Estimated by a model fitted to DFT

When Br on N's site next to Cl on N's site in wurtzite GaN is calculated with ML-HSE06, the binding energy (attraction positive) for Br_N(0) + Cl_N(+2) → Br_N–Cl_N(+2) is 0.12 eV. When a N_C substitution paired with an extra, interstitial Co atom in 4H-SiC is calculated with surrogate HSE06, the charge-conserving binding energy for N_C(+1) + Co_i(0) → N_C–Co_i(+1) is 0.23 eV. We ran ML-HSE06 on a Be atom occupying an Al site next to Se substituting for O in alpha-Al2O3 (R-3c) and found that its charge-conserving binding energy for Be_Al(-1) + Se_O(+2) → Be_Al–Se_O(+1) is 2.2 eV. When the Na interstitial next to substitutional Li on the Ga site in β-Ga2O3 (C2/m) is calculated with ML-predicted HSE06, the reaction energy gain for Li_Ga(-1) + Na_i(+1) → Li_Ga–Na_i(0) is 1.1 eV.